Estimated by a model fitted to DFT

## ZrW2(110) on top of rhombohedral LaAlO3(11-20)
estimated r2SCAN+rVV10 results
remark: this method failed a lab check: work of separation
work of separation per unit area: 2.51 J m-2

## ZrSi2(010) on top of LaBO3(101)
estimated r2SCAN+rVV10 results
remark: this method failed a lab check: work of separation
work of separation per unit area: 1.43 J m-2

## Ge(100) on top of CaZn2P2(0001)
estimated r2SCAN+rVV10 results
work of separation per unit area: 0.95 J m-2

## YSb(100) on top of rhombohedral GeTe(11-20)
estimated r2SCAN+rVV10 results
remark: this method failed a lab check: work of separation
work of separation per unit area: 0.76 J m-2

## Ti6Ge5(010) on top of PdS2(001)
estimated r2SCAN+rVV10 results
remark: this method failed a lab check: work of separation
work of separation per unit area: 2.12 J m-2

## Li(110) on HfO2(100) (polar orthorhombic hafnia structure)
estimated r2SCAN+rVV10 results
remark: this method failed a lab check: a work of adhesion's change between two substrates
interface separation energy: 1.56 J m-2

## I4/mmm ZrH2(101) on P6/mmm LaGa2(0001)
estimated r2SCAN+rVV10 results
work of separation per unit area: 2.12 J m-2

## ScGe(111) on top of MgPd(100)
estimated r2SCAN+rVV10 results
work of separation per unit area: 2.7 J m-2

## Nb3Sn(110) on top of BaZrO3(100)
estimated r2SCAN+rVV10 results
remark: this method failed a lab check: work of separation
work of separation per unit area: 2.06 J m-2

## Mo3Ge(100) on top of Ar(100)
estimated r2SCAN+rVV10 results
remark: this method failed a lab check: work of separation
work of separation per unit area: 0.24 J m-2

## MgPd(111) on top of Tl(0001)
estimated r2SCAN+rVV10 results
work of separation per unit area: 1.86 J m-2

## Ca2SnO4(010) on top of ilmenite-type CaSnO3(0001)
estimated r2SCAN+rVV10 results
work of separation per unit area: 1.15 J m-2

## Mg(0001) on top of Ti(10-11)
estimated r2SCAN+rVV10 results
work of separation per unit area: 2.52 J m-2

## Ag3Sn(001) on top of TaB(010)
estimated r2SCAN+rVV10 results
work of separation per unit area: 3.35 J m-2

## Pnma YScO3(100) on Pnma LaGaO3(001)
estimated r2SCAN+rVV10 results
work of separation per unit area: 3.03 J m-2

## ZnTe(110) on top of Cu3VS4(110)
estimated r2SCAN+rVV10 results
work of separation per unit area: 0.64 J m-2